"La2B3","ML-estimated electrical resistivity","58 μΩ·cm"

"GdRh2.88Ru0.12C","ML-estimated electrical resistivity","167 μΩ·cm"